Task: estimate the ML-r2SCAN with hybrid band edges result for the interface between Ga2Mg2O5 and 4H-SiC (remark: a learned potential made the glass; this method failed a lab check).
Answer: electron barrier -0.59 eV

Task: estimate the ML-r2SCAN+rVV10 with HSE06 band edges result for ML GaSe contacted by Ti2CCl2 (remark: this method failed a lab check).
Answer: electron barrier 1.36 eV